Estimated by a model fitted to DFT

compound; functional; work of separation [J/m²]
C2/m Pt3Si(10-1) on Im-3m Fe(110); estimated r²SCAN+rVV10; 3.97
film of face-centered cubic Au(110) on body-centered cubic Na(111); estimated r²SCAN+rVV10; 1.88